compound, symmetry, theory, result
Ba(BF4)2, "R-3m, rhombohedral", ML-r²SCAN, specific heat at constant volume at 298 K 0.621 kJ/(kg K)
YSc2Sb3, "I4/mmm, tetragonal", ML-r2SCAN+rVV10, density 5.63 g/cm^3